These calculated values have been blurred a little, so none is exact

wurtzite AlN, Si on the Al site next to substitutional Zr on the Al sublattice
functional: approximate HSE06
charge-conserving binding energy for Si_Al(+1) + Zr_Al(-1) → Si_Al–Zr_Al(0): 1.07 eV

theta-Al2O3 [C2/m], empty Al lattice site with interstitial H as its nearest neighbour
functional: approximate HSE06
depth of the +1/0 level below the CBM: 6.24 eV

4H-SiC, 1NN complex of Ti occupying one Si site with the Si monovacancy
functional: approximate HSE06
remark: Ti_Si–v_Si(+1) can rearrange into a lower defect; Ti_Si–v_Si can rearrange into a lower defect; v_Si can rearrange into a lower defect
pair binding energy at total charge +1: -0.07 eV

monoclinic ZrO2, In_i(+1)
functional: approximate r2SCAN
migration barrier (within the (1 0 0) plane): 2.08 eV

Hf0.5Zr0.5O2 in hafnia's polar orthorhombic form, with Hf and Zr in alternate (001) planes, first-neighbour pair formed by the La-on-Hf substitution and interstitial H
functional: approximate HSE06
fixed-charge binding energy for La_Hf(0) + H_i(+1) → La_Hf–H_i(+1): -0.23 eV

wurtzite GaN, one P atom in place of a host N atom with Cd on the Ga sublattice as its nearest neighbour
functional: approximate HSE06
remark: Cd_Ga–P_N can rearrange into a lower defect
complex binding energy with E_F at the conduction band's bottom: -0.14 eV

HfO2, In interstitial in charge state +1, polar orthorhombic
functional: approximate r2SCAN
diffusion barrier (along [0 0 1]): 1.19 eV

ZnSe, interstitial In with charge +3, zinc-blende
functional: approximate HSE06
migration barrier (in all three dimensions): 2.01 eV

rhombohedral LaAlO3 [R-3c], Hf on Al's site next to N on O's site
functional: approximate HSE06
remark: Hf_Al–N_O(+4) has rearranged away from the named sites; Hf_Al–N_O(+4) may not be converged
binding energy associated with Hf_Al(+1) + N_O(+3) → Hf_Al–N_O(+4): -0.48 eV

c-BAs, single As atom replacing B next to the B vacancy
functional: approximate HSE06
fixed-charge binding energy for As_B(+2) + v_B(-1) → As_B–v_B(+1): 1.72 eV

quartz-type GeO2, interstitial C atoms in the 0 charge state
functional: approximate r2SCAN
kinetic barrier to long-range diffusion (along [0 0 1]): 2.43 eV

α-quartz SiO2, complex of Cu at an interstitial site and the C-on-O substitution at nearest-neighbour separation
functional: approximate HSE06
energy released by the reaction C_O(-1) + Cu_i(+1) → C_O–Cu_i(0): 2.61 eV

rutile TiO2, Mg on Ti's site next to interstitial H
functional: approximate HSE06
remark: sensitive to the host's soft mode
binding energy evaluated at mid-gap: 0 eV

SiGe, ordered as zinc blende (the real alloy is random), one B atom in place of a host Ge atom and a single F interstitial side by side
functional: approximate HSE06
remark: B_Ge–F_i(0) can rearrange into a lower defect; B_Ge–F_i can rearrange into a lower defect
0/-2 thermodynamic level (from VBM): 0.81 eV

bulk 2H-MoS2, Ti_Mo-H_i pair
functional: approximate HSE06
0/-1 level below the conduction band minimum: 0.94 eV

hafnon, HfSiO4, N_O-Y_Hf pair
functional: approximate HSE06
-1/-2 ionization level above the VBM: 3.43 eV

zinc-blende InP, nearest-neighbour configuration of one Mg atom in place of a host In atom and the O-on-P substitution
functional: approximate HSE06
binding energy (positive if they attract) (Fermi level at the valence band's top): 0.88 eV

zircon, ZrSiO4, first-neighbour pair formed by Al on the Si sublattice and Y at a site normally held by Zr
functional: approximate HSE06
binding energy (positive if they attract) (Al_Si(-1) + Y_Zr(-1) → Al_Si–Y_Zr(-2)): -0.5 eV

litharge-type SnO, W(i) in charge state +2, unpaired electrons: 2
functional: approximate r2SCAN
remark: The search reached its limit of time before it had tried every likely hop, so a lower path is likelier than usual; r2SCAN's barrier changed by +0.36 eV from the smaller supercell to the larger, so it may not be converged in the cell's size; If the spin changes on the way, to 0 unpaired electrons, the barrier in r2SCAN could be as low as 2.15 eV; If the spin changes on the way, to 0 unpaired electrons, the barrier in HSE06 could be as low as 2.08 eV
migration barrier (within the (0 0 1) plane): 2.41 eV

cubic BN, complex of Mg at a B site and an extra, interstitial H atom
functional: approximate HSE06
energy gain upon Mg_B(0) + H_i(+1) → Mg_B–H_i(+1): 1.41 eV

zinc-blende GaP, first-neighbour pair formed by O substituting for P and substitutional O on the P site
functional: approximate HSE06
remark: the host may rearrange around O_P–O_P(0)
+2/0 thermodynamic level (from VBM): 0.56 eV

Y3Al5O12 [Ia-3d], Cl migration by the vacancy mechanism, garnet, on O's site, paired with a vacancy of O, charge +3
functional: approximate HSE06
migration barrier (in all three dimensions): 2.41 eV

Si [Fd-3m], 0 state of Hf in interstitial configuration, diamond-cubic, unpaired electrons: 2
functional: approximate r2SCAN
remark: If the spin changes on the way, to 0 unpaired electrons, the barrier in HSE06 could be as low as 2.17 eV
activation energy for migration (in all three dimensions): 2.02 eV

fcc Ir, Nb_Ir-V_Ir pair
functional: approximate r2SCAN
migration energy (in all three dimensions): 2.46 eV

β-Ga2O3 [C2/m], Si occupying one Ga site and Ti at a site normally held by Ga side by side
functional: approximate HSE06
binding energy (positive if they attract) (Si_Ga(+1) + Ti_Ga(+1) → Si_Ga–Ti_Ga(+2)): -0.38 eV

bixbyite In2O3, N on O's site next to interstitial F
functional: approximate HSE06
remark: N_O–F_i(+1) can rearrange into a lower defect; the host may rearrange around N_O–F_i(+1); N_O–F_i can rearrange into a lower defect; F_i can rearrange into a lower defect
binding energy (positive if they attract) (N_O(+2) + F_i(-1) → N_O–F_i(+1)): 1.3 eV

hexagonal La2O3 [P-3m1], one F atom in place of a host O atom with Hf substituting for La as its nearest neighbour
functional: approximate HSE06
transition level above valence band (+2/+1): 4.38 eV

bixbyite Y2O3, vacant Y site next to a H interstitial
functional: approximate HSE06
remark: the host may rearrange around v_Y–H_i(+1)
thermodynamic +1/-2 level above the valence band: 1.27 eV

CdTe, interstitially diffusing Sb with charge +3, zinc-blende
functional: approximate r2SCAN
migration barrier (in all three dimensions): 0.58 eV

Rh [Fm-3m], nitrogen migration by the interstitial mechanism, fcc
functional: approximate r2SCAN
migration enthalpy (in all three dimensions): 1.77 eV